Rough figures, taken from calculations and perturbed at random.

Within approximate r²SCAN, the metastable transition level ε(−2/−3) measured from the VBM for a vacancy–Si defect pair (v_O–Si_Hf) in monoclinic hafnium oxide (#14) comes to 4.90 eV.
Within approximate HSE06, the metastable transition level ε(−2/−3) measured from the VBM for a missing Ti atom (v_Ti) in rutile titanium dioxide (remark: sensitive to the host's soft mode) comes to about 1.23 eV.
Here the metastable transition level ε(−2/−3) measured from the VBM for a Ge–C defect pair (Ge_Al–C_O) in α-alumina (remark: C_O–Ge_Al(-3) has rearranged away from the named sites) is given by approximate HSE06 as 6.17 eV.
As for a vacancy–F defect pair (v_O–F_O) in HfZrO4 (HZO) (#7, compositionally ordered alloy), the metastable transition level ε(−2/−3) measured from the VBM with approximate PBE0 comes out at about 5.45 eV.
Next is Ge on Si's site next to P on Si's site in β-Si3N4 (P63/m), where approximate HSE06 puts the metastable transition level ε(0/−1) measured from the VBM at 3.14 eV.
The metastable transition level ε(+2/+1) measured from the VBM obtained with approximate r²SCAN for a vacancy–Zn defect pair (v_N–Zn_Ga) in wurtzite gallium nitride is about 0.22 eV.
With the approximate HSE06 functional, the metastable transition level ε(0/−1) measured from the VBM for an Al–Al defect pair (Al_La–Al_La) in A-lanthanum oxide works out to 5.18 eV.
Approximate HSE06 predicts the metastable transition level ε(0/−1) measured from the VBM for Si on Al's site next to interstitial N in wurtzite AlN (P63mc) to be about 5.69 eV.
Applied to a vacancy–Ca defect pair (v_Ga–Ca_Ga) in monoclinic gallium oxide (remark: Ca_Ga–v_Ga can rearrange into a lower defect), approximate r²SCAN gives the metastable transition level ε(−1/−2) measured from the VBM as 1.71 eV.
[approximate r²SCAN] The metastable transition level ε(+2/+1) measured from the VBM for a Sc–S defect pair (Sc_Hf–S_O) in monoclinic hafnium oxide (remark: a level of S_O–Sc_Hf may be missing) is 1.1 eV.
Note that the approximate HSE06 metastable transition level ε(+4/+3) measured from the VBM for a vacancy–N defect pair (v_O–N_O) in ferroelectric orthorhombic hafnium oxide (remark: a level of N_O–v_O may be missing) is about 0.94 eV.
For reference, the approximate r²SCAN metastable transition level ε(0/−1) measured from the VBM for a Li–Y defect pair (Li_i–Y_Hf) in monoclinic hafnium oxide is about 4.46 eV.
